| formula | space group | system | method | remark | result |
|---|---|---|---|---|---|
| tetragonal CuAu (110)/trigonal praseodymium(III) oxide (0001) stack | - | - | ML-r²SCAN+rVV10 | this method failed a lab check | work per unit area to separate the interface into two free surfaces 1.05 J/m² |
| AuSr2 | I4/mcm | - | ML-r²SCAN | - | predicted bandgap energy 0.00 eV |
| hexagonal scandium oxysulfide (0001)/rhombohedral germanium telluride (11-20) stack | - | - | ML-r²SCAN+rVV10 | this method failed a lab check | work per unit area to separate the interface into two free surfaces 0.34 J/m² |
| trigonal lanthanum oxide (0001)/cubic cadmium telluride (110) stack, coincidence cell 2 | - | - | ML-r²SCAN+rVV10 | this method failed a lab check | work per unit area to separate the interface into two free surfaces 0.39 J/m² |
| amorphous silicon lanthanum magnesium oxide (La/(Si+La+Mg) = 0.34, Mg/(Si+La+Mg) = 0.13) | - | - | ML-r²SCAN with HSE06's shift | a learned potential made the glass; this method failed a lab check | predicted Tauc gap energy ET 6.45 eV |
| P4/nmm PbClF(001) on Cmc21 BaZnF4(010), fit 2 | - | - | ML-r²SCAN+rVV10 | this method failed a lab check | work per unit area to separate the interface into two free surfaces 0.35 J/m² |
| VNa2CsS4 | I-42m | vacancy on the vanadium sublattice | ML-r²SCAN+rVV10 with HSE06 band edges | further charges may be stable | charge-state transition level (0/-1) referenced to the VBM 2.15 eV |
| a-Se-Sb-Ge (37 at.% Sb and 16 at.% Ge, balance Se) | - | - | ML-r²SCAN with HSE06's shift | a learned potential made the glass; this method failed a lab check | predicted Tauc gap energy ET 0.78 eV |
| Cd2HgMgS4 | I-42m | - | ML-r²SCAN and r²SCAN+rVV10 | - | high-frequency dielectric constant ε∞ 5.48 |
| interface of In0.8125Ga0.1875As0.1875P0.8125 with aluminum antimonide on InAs(001) | - | - | ML-HSE06 + spin-orbit coupling | this method failed a lab check | conduction band step from In0.8125Ga0.1875As0.1875P0.8125 to AlSb 1.01 eV |
| tetragonal copper aluminum diselenide (110)/monoclinic ditellurium pentoxide (001) stack | - | - | ML-r²SCAN+rVV10 | this method failed a lab check | work per unit area to separate the interface into two free surfaces 0.96 J/m² |
| Zr2Ir3Fe | P63/mmc | - | ML-r²SCAN | - | intraband plasma frequency 2.40 eV |
| L-Mg2NF (001)/rhombohedral RbTbSe2 (10-11) interface | - | - | ML-r²SCAN+rVV10 with HSE06 band edges | 4f levels left out | valence band step from RbTbSe2 to Mg2NF 0.73 eV |
| LaAuTeS | Pbcm | N on S's site | ML-DD-RSH-CAM | further charges may be stable | charge-state transition level (+1/0) referenced to the VBM 0.01 eV |
| amorphous silicon lanthanum magnesium oxide (La/(Si+La+Mg) = 0.29, Mg/(Si+La+Mg) = 0.13) | - | - | ML-r²SCAN+rVV10 | a learned potential made the glass | energy of formation ΔEf -3.25 eV atom⁻¹ |
| Ga3AuCa4 | Pmm2 | - | ML-r²SCAN | - | B0 41.6 GPa |
| tantalum diselenide/1L zirconium diselenide contact | - | - | ML-r²SCAN+rVV10 | - | rigid work of separation 0.26 J/m² |
| Y4TeS5 | C2/m | Cd on Y's site, in the growth that favours it most | ML-r²SCAN with HSE06 band edges | further charges may be stable | formation energy with the Fermi level at midgap 1.12 eV |
| a-S-Sb-Ge-Se (25 at.% Sb, 9 at.% Ge and 9 at.% Se, balance S) | - | - | ML-r²SCAN | a learned potential made the glass | static dielectric constant 14.3 |
| Ga2MnON2 | Cmc21 | temperature: 300 | ML-r²SCAN | - | mean κ_lat at 300 K with no phonon–isotope scattering (r2SCAN phonon BTE) 44 W/(m·K) |
| TiHgO3 | Pna21 | - | ML-r²SCAN | - | high-frequency dielectric constant ε∞ 6.98 |
| Hf3ZnC2Bi | C2/m | - | ML-r²SCAN | - | intraband plasma frequency 3.69 eV |
| Al | P63/mmc | Mn at infinite dilution | ML-r²SCAN | - | enthalpy of dissolution of the solute from its elemental form -0.52 eV |
| amorphous Ge16As10Se74 | - | - | ML-r²SCAN+D3 | a learned potential made the glass | predicted band gap (tail states excluded) 1.76 eV |